Estimates for ideal, clean interfaces

Calculations on Fm-3m ScAs(100) on Im-3m Cs(100) with surrogate r2SCAN+rVV10 yield a work of separation of 0.6 J/m2.

With surrogate r2SCAN+rVV10, we obtain for the SiO2(100) (P41212)/MnF2(110) interface a work of separation of 1.9 J/m2.

With surrogate r2SCAN+rVV10, we obtain for the ZrC(100)/Cs2P3(111) interface (remark: this method failed a lab check: work of separation) a work of separation of 0.5 J/m2.

Calculations on I4/mmm TiAl3(112) on P21/c Bi2O3(010) with surrogate r2SCAN+rVV10 (remark: this method failed a lab check: work of separation) yield a work of separation of 1.3 J/m2.

With surrogate r2SCAN+rVV10, we obtain for the HfS3(001)/Na3As(10-10) interface a work of separation of 0.4 J/m2.

Calculations on the PbBi2S4(001)/Cu2S(101) interface with surrogate r2SCAN+rVV10 yield a work of separation of 0.8 J/m2.

With surrogate r2SCAN+rVV10, we obtain for the FeNi(101)/Ni3Si(110) interface a work of separation of 4.4 J/m2.

With surrogate r2SCAN+rVV10, we obtain for the ZrNi3(10-10)/LaCuO3(01-12) interface a work of separation of 5.5 J/m2.